Sr3Mg2CdZn3Sb6 [Pnma, no. 62]
functional: ML-HSE06
predicted band-gap energy: 0.6 eV

Ge2Te(10-12) surface [P63/mmc, no. 194]
functional: ML-r²SCAN+rVV10
surface energy: 0.5 J/m^2

Ba2SrBe3Si3 [Pnnm, no. 58]
functional: ML-r²SCAN+rVV10, quasi-harmonic to first order
mean linear thermal expansion coefficient at room temperature from r2SCAN: 12 ×10⁻⁶ K⁻¹

Sc6Se2S3 [P4/mmm, no. 123]
functional: ML-r²SCAN+rVV10
predicted band-gap energy: 0.0 eV

NiTiGe3O9(001) surface [P-1, no. 2]
functional: ML-r2SCAN
surface energy: 1.1 J/m^2

Hf2TeO6 [P21], at 300 K
functional: ML-r2SCAN
κ_L (isotopically pure): 4 W m⁻¹ K⁻¹

Mg2Au contact on Si(111)
functional: ML-r²SCAN with HSE06 band edges
remark: this method failed a lab check
electron Schottky barrier: 0.6 eV

amorphous SiO2/HfO2 stack with an oxide layer whose cations are 75% bismuth and 25% praseodymium
functional: ML-r2SCAN
remark: a learned potential made the glass; this method failed a lab check; the HfO2 is largely crystalline
ΔV_T: -0.70 V

YC2 on β-Ga2O3(-201)
functional: ML-r²SCAN with HSE06 band edges
remark: this method failed a lab check
electron Schottky barrier: -0.2 eV

ordered BaW0.5Mo0.5O4 [I-4, no. 82]
functional: ML-G0W0 with spin-orbit coupling
predicted band-gap energy: 6.4 eV

Ag2IrGa [P2/m], (001) surface
functional: ML-r2SCAN
vacuum work function: 4.2 eV

ScRu contact on Si(111), with Er segregation
functional: ML-r²SCAN with HSE06 band edges
remark: this method failed a lab check; 4f levels left out
electron Schottky barrier: 0.3 eV

ordered Rb0.5Li0.5F [C2/c, no. 15]
functional: ML-r2SCAN
hole effective mass: 12 m_0

Na5B2P3O13 [P21, no. 4], temp. 300 K
functional: ML-r2SCAN
κ_L (isotopically pure): 1.4 W m⁻¹ K⁻¹

NaTi4Ca2(112) surface [I4/mmm, no. 139]
functional: ML-r2SCAN
vacuum work function: 2.9 eV

a-Si0.47Y0.33Sc0.15Mg0.05O1.04N0.45
functional: an ML model of a learned potential
volumetric mass density: 3.8 g/cm³